Estimates, from a fitted model

# ML-estimated dielectric constant; ML-estimated volume per atom [Å³]; ML-estimated Debye temperature [K]; ML-estimated ε_∞; ML-estimated incompressibility [GPa]
Sr2CaSi2O7 [P-42_1m]: 9.5 14.16 494 2.8 99
Mg3Ga3Ge2TaO14: 13.9 11.39 498 3.2 132
Li0.114Na0.006CoO2: 13.5 10.53 434 7.9 93
IBr3: 5.0 35.4 111 5.4 8.6
ZnZrTa2O8: 25.7 11.50 433 4.6 187
CaSb4O11: 13.1 12.33 460 3.7 147
NaCaTaO4: 16.5 13.29 423 3.5 93
CrV2TeO7 [P-1]: 10.8 13.11 393 4.5 59